Machine-learning estimates, not calculations

- Fe3Al2Si4(001)/TaRu(110): surrogate r2SCAN+rVV10 work per unit area to separate the interface into two free surfaces 4.42 J m⁻²
- P6/mmm TiB2(10-11) on Pm-3m RuAl(110): surrogate r2SCAN+rVV10 work per unit area to separate the interface into two free surfaces 4.72 J m⁻²
- ThN(100)/Be(0001): surrogate r2SCAN+rVV10 work per unit area to separate the interface into two free surfaces 2.28 J m⁻²
- Tb(10-11)/Co2FeAl(111): surrogate r2SCAN+rVV10 work per unit area to separate the interface into two free surfaces 3.97 J m⁻²
- Ti(10-11)/SrMg2Sb2(10-11): surrogate r2SCAN+rVV10 (remark: this method failed a lab check: work of separation) work per unit area to separate the interface into two free surfaces 1.59 J m⁻²
- ThN(100)/InP(100): surrogate r2SCAN+rVV10 (remark: this method failed a lab check: work of separation) work per unit area to separate the interface into two free surfaces 1.66 J m⁻²
- SrCN2(01-12)/BaMg2Sb2(10-11): surrogate r2SCAN+rVV10 work per unit area to separate the interface into two free surfaces 0.66 J m⁻²
- Cmme Pb2OClF(010) on Pm-3m BaZrO3(100): surrogate r2SCAN+rVV10 work per unit area to separate the interface into two free surfaces 0.52 J m⁻²
- Fm-3m HfC(100) on P63/mmc Ru(10-10): surrogate r2SCAN+rVV10 work per unit area to separate the interface into two free surfaces 3.42 J m⁻²
- AuZn(110)/TaB(001): surrogate r2SCAN+rVV10 work per unit area to separate the interface into two free surfaces 3.3 J m⁻²
- Pna21 MgGeN2(010) on Cmcm Gd3NbO7(010): surrogate r2SCAN+rVV10 work per unit area to separate the interface into two free surfaces 1.26 J m⁻²
- P3121 BaZnO2(01-12) on Pm-3m UO3(100): surrogate r2SCAN+rVV10 work per unit area to separate the interface into two free surfaces 1.72 J m⁻²
- I41/amd WB(001) on Fm-3m Cu(111): surrogate r2SCAN+rVV10 work per unit area to separate the interface into two free surfaces 3.98 J m⁻²
- P-4m2 InGaSb2(112) [zincblende (110)] on P-3m1 PtS2(0001): surrogate r2SCAN+rVV10 work per unit area to separate the interface into two free surfaces 0.24 J m⁻²
- LiC(101)/Bi2O2Se(101): surrogate r2SCAN+rVV10 work per unit area to separate the interface into two free surfaces 0.56 J m⁻²
- Fm-3m Ni(111) on Fm-3m YH2(111): surrogate r2SCAN+rVV10 work per unit area to separate the interface into two free surfaces 2.7 J m⁻²
- PdTe(0001)/BeO(11-20): surrogate r2SCAN+rVV10 (remark: this method failed a lab check: work of separation) work per unit area to separate the interface into two free surfaces 0.37 J m⁻²
- Nb3Te(100)/NbGa3(112): surrogate r2SCAN+rVV10 work per unit area to separate the interface into two free surfaces 3.45 J m⁻²
- NbAs(001)/Co2AlSi2(11-20): surrogate r2SCAN+rVV10 work per unit area to separate the interface into two free surfaces 4.22 J m⁻²
- InTaO4(110)/CdF2(110): surrogate r2SCAN+rVV10 work per unit area to separate the interface into two free surfaces 1.98 J m⁻²
- ZrB2(0001)/LaZn5(0001): surrogate r2SCAN+rVV10 work per unit area to separate the interface into two free surfaces 4.03 J m⁻²
- AgAlTe2(110)/GaO2H(100): surrogate r2SCAN+rVV10 work per unit area to separate the interface into two free surfaces 0.61 J m⁻²
- P63/mmc Co(10-10) on Pm-3m KZnF3(110): surrogate r2SCAN+rVV10 (remark: this method failed a lab check: work of separation) work per unit area to separate the interface into two free surfaces 0.89 J m⁻²
- V(110) on Sn-ended CaSnO3(010) (orthorhombic perovskite structure): surrogate r2SCAN+rVV10 (remark: this method failed a lab check: a work of adhesion's change between two substrates) reversible work per unit area to separate the interface into two free surfaces 4.72 J m⁻²